Surrogate-model predictions

Q: What does ML-r2SCAN give for In interstitial with charge +1 in monoclinic HfO2?
A: The rate-limiting migration barrier is 2.2 eV.

Q: What does ML-HSE06 give for the nearest-neighbour configuration of the Ca-on-Ge substitution and Mn at an interstitial site in tetragonal GeO2?
A: The energy released by the reaction Ca_Ge(0) + Mn_i(+3) → Ca_Ge–Mn_i(+3) is 2.32 eV.